A fitted model's guesses for possibly hypothetical materials

When SiC2N4(100) on tin dioxide (100) is calculated with ML-r²SCAN+rVV10 with HSE06 band edges, the valence offset (film less substrate) is 1.56 eV. We ran ML-r2SCAN on a Nb3Ta electrode on hafnium silicate, with 7 O/nm² at the interface (remark: a learned potential made the glass; this method failed a lab check) and found that its effective work function is 4.45 eV.